Machine-learning estimates (not calculations).

1. HfV$_3$Se$_6$ in P-1, No. 2, (122) facet: ML-DFT-r2SCAN work function 5.09 eV
2. ordered In$_{0.25}$Al$_{0.75}$N in Cm, No. 8, Cl$_{\mathrm{i}}$, under the most favorable growth conditions for the defect: ML-r²SCAN with HSE06 band edges (remark: further charges may be stable) defect formation enthalpy with the Fermi energy at midgap 7.21 eV
3. non-crystalline W$_{0.77}$Zr$_{0.23}$: ML-DFT-r2SCAN (remark: a learned potential made the glass) formation energy 0.36 eV per atom
4. Ba$_{16}$MoGe$_7$O$_{32}$ in P1, No. 1: ML-DFT-PBEsol enthalpy of formation -2.50 eV per atom